Machine-learning estimates, not calculations

ML-estimated HSE06 predicts that Cr in an interstitial position neighboring Al incorporated on the Ga sublattice (Crᵢ–Al(Ga)) in wurtzite GaN has a binding energy Eb (neutral pair from neutral constituents, > 0 is attractive) of 0.07 eV. ML-predicted HSE06 predicts that H in an interstitial position neighboring Ba incorporated on the Zr sublattice (Hᵢ–Ba(Zr)) in monoclinic ZrO₂ (remark: shallow levels aren't counted) has a (+/-) charge transition level below the CBM of 3.77 eV. estimated r2SCAN predicts that diffusion of interstitial P in rocksalt MgO [Fm3̄m] (charge state +1) has a migration barrier of 1.31 eV. ML-HSE06 gives Ba on Al's site next to Mg on Al's site in alpha-Al2O3 [R-3c] (remark: shallow levels aren't counted) a (2+/+) charge transition level above the VBM of 0.2 eV. surrogate HSE06 predicts that Ta incorporated on the Zn sublattice neighboring As incorporated on the O sublattice (TaZn–AsO) in zincite (ZnO) has a binding energy Eb (Fermi energy at mid-gap, > 0 is attractive) of 1.78 eV. surrogate HSE06 gives diffusion of interstitial Sn in rhombohedral LaAlO₃ [R3̄c] (charge state 0) a migration barrier of 1 eV. estimated HSE06 predicts that S incorporated on the N sublattice neighboring Ga incorporated on the N sublattice (SN–GaN) in beta-Si₃N₄ has a binding energy Eb (Ga(N)⁻ + S(N)⁺ -> (Ga(N)-S(N))⁰, > 0 is attractive) of 1.1 eV. ML-estimated HSE06 gives O in an interstitial position neighboring Cu incorporated on the W sublattice (Oᵢ–Cu(W)) in tungstenite (WS₂) [P6₃/mmc] a binding energy Eb (neutral pair from neutral constituents, > 0 is attractive) of 0.55 eV. surrogate HSE06 gives I incorporated on the O sublattice neighboring C incorporated on the Sc sublattice (IO–CSc) in cubic Sc₂O₃ [Ia3̄] a binding energy Eb (C(Sc)³⁻ + I(O)⁻ -> (C(Sc)-I(O))⁴⁻, > 0 is attractive) of 3.39 eV. ML-HSE06 predicts that Mn on Cu's site next to a vacancy of Cu in Cu2O [Pn-3m] has a binding energy Eb (Fermi energy at the valence band edge, > 0 is attractive) of 0.98 eV. surrogate r2SCAN gives diffusion of interstitial N in polar orthorhombic HfO₂ [Pca2₁] (charge state +3) a migration barrier of 0.89 eV. estimated HSE06 gives K in an interstitial position neighboring O incorporated on the C sublattice (Kᵢ–O(C)) in 4H-SiC (remark: shallow levels aren't counted) a (2+/+) charge transition level above the VBM of 1.42 eV. ML-estimated HSE06 predicts that a substitutional Sn impurity neighboring a substitutional Si impurity (SnC–SiC) in cubic diamond (C) has a binding energy Eb (Si(C)⁰ + Sn(C)⁰ -> (Si(C)-Sn(C))⁰, > 0 is attractive) of -3.18 eV. ML-estimated HSE06 gives interstitial Ge neighboring a substitutional Nb impurity (Geᵢ–Nb(Ge)) in Ge-I a binding energy Eb (Fermi energy at mid-gap, > 0 is attractive) of 1.07 eV. estimated HSE06 predicts that W incorporated on the In sublattice neighboring Sc incorporated on the In sublattice (WIn–ScIn) in cubic In₂O₃ has a binding energy Eb (Sc(In)⁰ + W(In)³⁺ -> (Sc(In)-W(In))³⁺, > 0 is attractive) of 0.16 eV. estimated HSE06 predicts that Ge on Al's site next to Mn on Al's site in wurtzite AlN [P63mc] (remark: shallow levels aren't counted) has a (+/0) charge transition level below the CBM of 3.85 eV. surrogate HSE06 predicts that interstitial Ga neighboring Mo incorporated on the Ga sublattice (Gaᵢ–Mo(Ga)) in beta-Ga₂O₃ has a binding energy Eb (Mo(Ga)⁰ + Gaᵢ⁺ -> (Mo(Ga)-Gaᵢ)⁺, > 0 is attractive) of 0.74 eV. surrogate HSE06 predicts that In incorporated on the Si sublattice neighboring C incorporated on the O sublattice (InSi–CO) in sinoite (Si₂N₂O) (remark: shallow levels aren't counted) has a (2-/3-) charge transition level above the VBM of 4.66 eV. surrogate HSE06 gives Cl on F's site next to Si on Ca's site in CaF2 [Fm-3m] a binding energy Eb (Cl(F)⁰ + Si(Ca)⁰ -> (Cl(F)-Si(Ca))⁰, > 0 is attractive) of 1.1 eV. ML-predicted r2SCAN gives In migration by the interstitial mechanism in Y3Al5O12 [Ia-3d] (garnet, charge +1) a migration barrier of 0.76 eV. ML-HSE06 gives vanadium in an interstitial position neighboring Ga incorporated on the Si sublattice in α-quartz SiO₂ [P3₂21] (remark: shallow levels aren't counted) a (-/2-) charge transition level below the CBM of 0.22 eV. estimated HSE06 predicts that Hf migration by the interstitial mechanism in CdTe [F-43m] (zinc-blende, charge +4) has a migration barrier of 1.45 eV. ML-estimated HSE06 gives K on B's site next to interstitial F in BN [F-43m] a binding energy Eb (K(B)⁰ + Fᵢ⁺ -> (K(B)-Fᵢ)⁺, > 0 is attractive) of 2.88 eV. estimated HSE06 predicts that Cl in an interstitial position neighboring a substitutional Ag impurity (Clᵢ–Ag(Si)) in diamond cubic Si has a binding energy Eb (Ag(Si)⁻ + Clᵢ⁺ -> (Ag(Si)-Clᵢ)⁰, > 0 is attractive) of 1.28 eV.